Estimates, from a fitted model

# ML-estimated band gap energy [eV]; ML-estimated energy of formation [eV/atom]; ML-estimated thermal conductivity λ [W/(m K)]; ML-estimated mean atomic volume [Å^3]
Er0.9Dy0.1Ni0.96Sb = 0.19, -0.96, 2.71, 20.7
GeSnCu2Se4 = 1.22, -0.32, 1.56, 23.4
H0.75K0.25AlO2 = 6.91, -2.69, 3.89, 9.71
Ca3O4 = 4.73, -2.89, 6.3, 13.71
La4Hg0.7Fe0.3Sb2S10 (Pbcm, orthorhombic) = 1.38, -1.60, 0.80, 24.0
KY(WO3)2 = 0.87, -2.56, 4.94, 12.52
SrGa2S4 = 3.98, -1.39, 2.10, 23.6
AlZn(TeO4)2 = 3.55, -1.75, 5.9, 11.08
LaAgTe4O10 = 3.44, -1.54, 1.02, 16.36
FePrS3 = 0.69, -1.51, 1.49, 19.94
Pr1.2Bi0.8Te3 = 0.18, -1.07, 0.95, 32.7
Tl1.94Zn0.06K2SnS4 = 2.35, -0.83, 0.55, 28.5
Zn4Fe3Si6Ir2S22 = 1.52, -0.78, 1.92, 19.84
KEuGeSe4 (P21, monoclinic) = 1.38, -1.21, 0.91, 28.8
Sr2Bi2S3O2 (P21/c, monoclinic) = 1.81, -1.65, 1.11, 22.8
Y4AlSbS9 = 2.14, -1.83, 0.92, 21.8
TmTlTe2 = 0.98, -1.12, 0.96, 33.1
GdIn2BiTe3S3 = 0.81, -0.81, 0.51, 28.0
ZnSiSb2 = 1.18, -0.06, 12.8, 27.0
B0.02Ga0.98As = 1.40, -0.39, 18.7, 22.4
Mo0.95W0.05O2 = 1.11, -2.06, 13.5, 11.02
La1.8Y0.2S3 = 2.52, -2.46, 1.39, 24.7
Sr5Au2S8 = 1.77, -1.59, 1.12, 25.0
Li2Zn0.8Cd0.2SnS4 = 2.88, -1.04, 3.48, 21.5
SrC6N8 (Imm2, orthorhombic) = 4.74, 0.07, 4.32, 14.15
(NH4)2CuCl2I2 = 2.12, -0.50, 1.10, 15.01
LuBiO3 = 2.94, -2.52, 1.67, 14.73
Cs4PtI6 = 2.00, -1.30, 0.411, 46.1
Sm0.95TaYb0.05O4 = 5.10, -3.55, 2.52, 12.75
Pb2ZnCu2(SO)2 = 1.46, -0.83, 1.13, 16.42
BaKO3 = 3.86, -1.86, 1.26, 17.84
FeNiO6Zr2 = 2.26, -2.77, 3.53, 11.22